## Pd2LaSb2 (P-6m2)
ML-r²SCAN+rVV10 results
resistivity times mean free path: 20.4 ×10⁻¹⁶ Ω m²